Q: What does ML-r²SCAN+rVV10 give for amorphous As15Se59Te26 (remark: a learned potential made the glass)?
A: The average bond length is 2.513 Å.

Q: What does ML-DFT-r2SCAN give for tetragonal intermetallic MgTa6Cu [P4/mmm, #123]?
A: The 44 component of the elastic stiffness tensor in Voigt notation is 67.1 GPa.

Q: What does ML-DFT-r2SCAN give for K4Pr2Se2S5 [P2] (at 300 K)?
A: The c-axis lattice thermal conductivity is 1.09 W/m·K.

Task: estimate the ML-DFT-HSE06 result for Ca4ZnBr10 [R-3m].
Answer: estimated minimum direct energy gap 4.57 eV

Q: What does ML-r²SCAN+rVV10 give for Ca5Sn3S11 [P-1]?
A: The energy offset between the first and second valence bands is 0.013 eV.

Task: estimate the ML-r²SCAN+rVV10 result for triclinic C9H13N5Te3 [P-1, #2].
Answer: estimated minimum direct energy gap 1.58 eV

Q: What does ML-r²SCAN with HSE06 band edges give for OsB2 on Ga2AsP(110) (remark: this method failed a lab check)?
A: The φ_Bp is 0.90 eV.

Task: estimate the ML-r²SCAN with HSE06 band edges result for In on Cd's site in CdSiAsP [I212121] (in the growth that favours it most) (remark: further charges may be stable).
Answer: defect formation energy at the valence band maximum (q = 0) 1.20 eV

Q: What does ML-DFT-r2SCAN give for tetragonal Ti9CuNi4RuAu3 [P4/mmm, #123]?
A: The imaginary part of the dielectric function at 633 nm is 14.4.

Q: What does ML-DFT-HSE06 give for monoclinic thallium yttrium scandium sulfide Tl2YScS4 [P2/m, #10]?
A: The estimated minimum direct energy gap is 2.36 eV.

Task: estimate the ML-r²SCAN + SOC result for Th3H9Br2N [P21/c].
Answer: spin splitting of the conduction band 0.0 meV

Task: estimate the ML-DFT-r2SCAN result for orthorhombic La6Y2Nb4In3Ag [Pmma, #51].
Answer: crystal binding energy relative to isolated atoms 4.52 eV atom⁻¹